Surrogate-model predictions

surrogate r2SCAN+rVV10 run on cubic ScSe(100)/hexagonal NiAs(10-10) interface finished: work of separation = 1.6 J m⁻²
surrogate r2SCAN+rVV10 run on orthorhombic CoGe2(111)/tetragonal Mo2B(001) interface finished: work of separation = 4 J m⁻²
surrogate r2SCAN+rVV10 run on cubic RbCaF3(100)/orthorhombic BaBr2(100) interface finished: work of separation = 0.4 J m⁻²
surrogate r2SCAN+rVV10 run on hexagonal FeSn(10-10)/W(100) (Im-3m) interface finished: work of separation = 3.6 J m⁻²
surrogate r2SCAN+rVV10 run on Co(0001)/NiSi2(111) (remark: this method has passed no lab check, and failed one on pairs that react) finished: work of separation = 3.5 J m⁻²
surrogate r2SCAN+rVV10 run on cubic Cu(111)/cubic Sc3InN(110) interface finished: work of separation = 2.3 J m⁻²
surrogate r2SCAN+rVV10 run on hexagonal TaGe2(10-10)/trigonal SiO2(01-11) interface (remark: this method failed a lab check: work of separation) finished: work of separation = 2.2 J m⁻²
surrogate r2SCAN+rVV10 run on Fm-3m Ir(100) on Pnma Ni2Ge(100) finished: work of separation = 4.1 J m⁻²
surrogate r2SCAN+rVV10 run on tetragonal Ti5Te4(100)/cubic Cs2GeF6(110) interface (remark: this method failed a lab check: work of separation) finished: work of separation = 0.2 J m⁻²
surrogate r2SCAN+rVV10 run on cubic Ta(110)/orthorhombic PtGe2(010) interface finished: work of separation = 3.8 J m⁻²
surrogate r2SCAN+rVV10 run on Ni(111)/TiO2-terminated SrTiO3(001) (remark: this method failed a lab check: a work of adhesion's change between two substrates) finished: work of separation = 1.5 J m⁻²
surrogate r2SCAN+rVV10 run on cubic Ti3AlN(110)/tetragonal HfSiS(001) interface finished: work of separation = 2.3 J m⁻²
surrogate r2SCAN+rVV10 run on cubic TaIr3(110)/tetragonal NbRu(110) interface finished: work of separation = 5.4 J m⁻²
surrogate r2SCAN+rVV10 run on cubic Rh(111)/orthorhombic AlGaN2(110) [wurtzite (10-10)] interface (remark: this method failed a lab check: work of separation) finished: work of separation = 2.7 J m⁻²
surrogate r2SCAN+rVV10 run on cubic RuAl(111)/tetragonal CoPt(101) interface finished: work of separation = 3.8 J m⁻²
surrogate r2SCAN+rVV10 run on Sr(001)/BaWO4(001) (remark: this method failed a lab check: a work of adhesion's change between two substrates) finished: work of separation = 0.8 J m⁻²
surrogate r2SCAN+rVV10 run on monoclinic Nb2Se3(10-1)/cubic Ti2C(110) interface finished: work of separation = 2.4 J m⁻²
surrogate r2SCAN+rVV10 run on cubic CoSi(100)/tetragonal BiOI(001) interface (remark: this method failed a lab check: work of separation) finished: work of separation = 0.5 J m⁻²
surrogate r2SCAN+rVV10 run on Pbcn Mo2C(101) on I-42d CdSnAs2(101) (remark: this method failed a lab check: work of separation) finished: work of separation = 2.6 J m⁻²
surrogate r2SCAN+rVV10 run on Zn(0001) on TiAl-ended Ti3AlC(111) (antiperovskite structure) (remark: this method has passed no lab check, and failed one on pairs that react) finished: work of separation = 2.7 J m⁻²
surrogate r2SCAN+rVV10 run on Al3Sc(111)/TiSi(110) (remark: this method has passed no lab check, and failed one on pairs that react) finished: work of separation = 2.3 J m⁻²
surrogate r2SCAN+rVV10 run on trigonal Ti2O(0001)/cubic BaF2(111) interface (remark: this method failed a lab check: work of separation) finished: work of separation = 1.1 J m⁻²
surrogate r2SCAN+rVV10 run on tetragonal La2BiO2(103)/SnSe(100) (Pnma) interface (remark: this method failed a lab check: work of separation) finished: work of separation = 0.7 J m⁻²
surrogate r2SCAN+rVV10 run on orthorhombic LaRh(010)/orthorhombic Rb2Se3(110) interface (remark: this method failed a lab check: work of separation) finished: work of separation = 1.7 J m⁻²